Estimates, from a fitted model

# ML-estimated bulk modulus [GPa]; ML-estimated atomic volume [Å³]
Ru0.8Co0.2As2 151, 16.56
intermetallic NiSr$_4$ 16.3, 44.0
NaNdGeO$_4$ 93, 13.89
Pr6Y6Al7Au6 73, 24.1
SiAl 83, 18.38
CeSi$_5$Pd (P4/mmm, no. 123) 109, 17.66
intermetallic ZrIn$_3$ 79, 22.1
intermetallic CrMn$_4$ 122, 12.57
NbAs$_3$Pb$_4$O$_{12}$ 47.5, 15.73
IrSiAs 188, 15.92
P21/c RbGeO2 41.7, 18.05
europium manganese sulfide (EuMn$_3$S$_4$) 51, 20.7
strontium ytterbium hafnium nitride (SrYbHf$_4$N$_7$) 185, 13.11
LiSn3BO8 124, 11.35
barium dysprosium sulfide (BaDy$_2$S$_4$) 66, 25.5
Ba0.92Ni4Sb5Sn7 84, 22.9
nickel hydride (NiH$_2$) 144, 5.85
intermetallic Ni$_7$Sn 181, 11.87
TbB$_6$Co$_{12}$ 221, 10.04
NdB$_2$Ti$_3$ (P6/mmm, no. 191) 117, 15.39
intermetallic Tm$_{0.72}$Dy$_{0.28}$Al$_2$ 86, 19.92
TmS0.94Se0.06 102, 20.0
intermetallic LiIr$_4$ 266, 13.87
Si3Mg0.63Hf0.37 98, 16.83
Im-3m Li0.9W0.1 16.7, 20.3
SrFe$_2$B$_2$O$_6$ (P2$_1$2$_1$2$_1$, no. 19) 95, 11.41
ScPdO2 169, 12.38
AgYbF4 86, 13.47
InC4N5 23.1, 16.24
iron tungsten oxide (Fe$_2$W$_3$O$_8$) (P6$_3$mc, no. 186) 151, 11.22
Eu$_3$As$_6$O$_6$N$_8$ 70, 14.27
SrGeN$_2$ (Cmce, no. 64) 115, 14.70